These calculated values have been blurred a little, so none is exact.

For a magnesium substitutional on titanium paired with a gallium substitutional on titanium in rutile (TiO<sub>2</sub>) (remark: sensitive to the host's soft mode; Ga_Ti–Mg_Ti(0) may not be converged), we find the approximate hybrid DFT (HSE06) (0/3-) thermodynamic transition level below the conduction band edge to be 3.38 eV.
The approximate hybrid DFT (HSE06) functional places the (4+/+) thermodynamic transition level below the conduction band edge for a boron substitutional on carbon paired with a boron substitutional on carbon in 4H-SiC (remark: B_C–B_C(+4) may not be converged; at or just beyond a band edge in HSE06) at 2.92 eV.
The approximate hybrid DFT (HSE06) functional places the (-/2-) thermodynamic transition level below the conduction band edge for a vacancy on the silicon sublattice paired with an arsenic substitutional on silicon in 4H-SiC (P6<sub>3</sub>mc) (remark: As_Si–v_Si can rearrange into a lower defect) at about 1.22 eV.
Approximate hybrid DFT (HSE06) (+/0) thermodynamic transition level below the conduction band edge for a vacancy on the indium sublattice paired with a gallium substitutional on indium in cubic In<sub>2</sub>O<sub>3</sub> (remark: the host may rearrange around Ga_In–v_In(+1)): about 1.64 eV.
With approximate PBE0, the (-/2-) thermodynamic transition level below the conduction band edge for a silicon substitutional on aluminum paired with an oxygen substitutional on nitrogen in wurtzite AlN (P6<sub>3</sub>mc) (remark: at or just beyond a band edge in HSE06) is about 0.4 eV.
